# A fitted model's guesses for materials that may not exist (not first-principles results)

crystal & space group & system & theory & remark & result \\
\hline
Y5Se & Cm & (42-1) surface & ML-rev-vdW-DF2 & - & E$_{surf}$ 0.99 J/m² \\
amorphous Ge27Se62S11 & - & - & ML-DFT (r2SCAN) & a learned potential made the glass & static dielectric constant ε$_{0}$ 7.30 \\
Sc$_{5}$SnGe$_{2}$N(001) slab & Cm & - & ML-DFT (r2SCAN) & - & DFT-r2SCAN adsorption energy of atomic hydrogen -0.52 eV \\
Mg$_{2}$InGaS$_{4}$(001) slab & I-42m & from the bulk band edges & ML-hybrid DFT (HSE06) & - & ionization potential (IP) 5.88 eV \\